Estimates, from a fitted model

Columns: ML-estimated band gap energy [eV]; ML-estimated thermal conductivity [W/(m K)]
SmVWO6, 1.6, 3.1
HfZn3Te3Se2, 1.2, 1.5
Zr4N1.92P0.08O5, 3.5, 4.8
SbInS4, 2.1, 1.5
CrSn3I9, 1.5, 0.46
Sr3Sn(SbSe4)2, 0.9, 0.45
Ca2ZnSb2, 0.71, 1.4
Cs2Tm3Ag9S10, 2.0, 0.40
Te2.99C0.01As2S3F12, 2.9, 0.9
K2LiInCl6, 4.9, 0.9
KGdTe3O8, 3.6, 1.2
LiCaScF6, 9.8, 4.1
monoclinic Ba0.7Eu0.3CoS2 (P2/c), 0.9, 1.0
RbBr0.04Cl0.96, 8.1, 2.3
Mg0.89Zn0.11O, 6.7, 9
HgScRbS3, 2.7, 0.9
Rb3InBr6 (P-31c), 3.6, 0.53
Zn0.43Hg0.57Se, 0.71, 1.0
HoTlSe2, 1.5, 1.1
rhombohedral Zn(BiTe2)2 (R-3m), 0.37, 0.9
HoNbO6Sr2, 3.9, 2.4
CaLa2Gd6IrO15, 2.5, 1.8
V2NiS5, 0.11, 2.8
K1.94Rb0.06ReCl6, 2.1, 0.9
BeFe3I23P6Cl3, 2.1, 0.79
Cu0.68Ga0.608In0.032Ge0.35S2, 2.3, 1.8
Yb0.85Gd0.15CeSe3, 1.2, 0.9
BiI0.76Br0.24O, 1.7, 0.9
Ta0.21Hf0.79N0.5O1.5, 2.9, 2.6
Tl3TaO4, 2.8, 1.2
Na4Mg3O6, 4.3, 4.2
Cu2Ni0.9Co0.1OsO6, 0.78, 3.6